Surrogate-model predictions

compound, symmetry, system, theory, result
zinc-blende GaP, F-43m, Se on P's site next to interstitial N, ML-estimated HSE06, energy released by the reaction Se_P(+1) + N_i(-1) → Se_P–N_i(0) 0.65 eV
2H-WSe2, -, nearest-neighbour pair of the Re-on-W substitution and one Nb atom in place of a host W atom, ML-HSE06, binding energy (positive if they attract) (Nb_W(-1) + Re_W(+1) → Nb_W–Re_W(0)) 0.36 eV
B4 ZnO, -, substitutional As on the Zn sublattice next to a Co_i interstitial, ML-estimated HSE06, binding energy (positive if they attract) (As_Zn(+2) + Co_i(+2) → As_Zn–Co_i(+4)) -1.46 eV
4H-SiC, -, nearest-neighbor pair of a lithium interstitial and aluminum replacing a silicon atom, ML-HSE06, binding energy for all-neutral constituents 3.74 eV